# ML estimates for real and hypothetical materials (not calculations)

a-Ta–Hf–Al–O (21.6 at.% Ta, 4.9 at.% Hf, 4 at.% Al and 69.6 at.% O) | ML-r²SCAN (remark: a learned potential made the glass) | static dielectric constant ε0: 16
a-Zn–La–Si–O (24.6 at.% Zn, 9.5 at.% La, 9.1 at.% Si and 56.9 at.% O) | ML-r²SCAN (remark: a learned potential made the glass) | static dielectric constant ε0: 14
a-Si–Zn–O–N (29.5 at.% Si, 8.8 at.% Zn, 49.3 at.% O and 12.3 at.% N) | ML-r²SCAN (remark: a learned potential made the glass) | static dielectric constant ε0: 6.2
a-BiSiTeSe (atomic ratio Bi:Si:Te:Se = 25:15:26:34) | ML-r²SCAN (remark: a learned potential made the glass) | static dielectric constant ε0: 18
a-Ge–W–O (22.3 at.% Ge, 8.3 at.% W and 69.4 at.% O) | ML-r²SCAN (remark: a learned potential made the glass) | static dielectric constant ε0: 6.7
a-Al–La–Zr–O–N (30.5 at.% Al, 11 at.% La, 6.2 at.% Zr, 7.9 at.% O and 44.5 at.% N) | ML-r²SCAN (remark: a learned potential made the glass) | static dielectric constant ε0: 17
a-Ta–Nb–La–Si–O (20.1 at.% Ta, 6.1 at.% Nb, 1.5 at.% La, 1.5 at.% Si and 70.8 at.% O) | ML-r²SCAN (remark: a learned potential made the glass) | static dielectric constant ε0: 19
amorphous Ti47Al34Si13Ba6 oxide | ML-r²SCAN (remark: a learned potential made the glass) | static dielectric constant ε0: 14